# Surrogate-model predictions for materials that may not exist (not calculations)

Calculations on TbRhO3 (Pnma) (at 300 K) with ML-DFT (r2SCAN) yield a lattice thermal diffusivity of 2.12 mm²/s.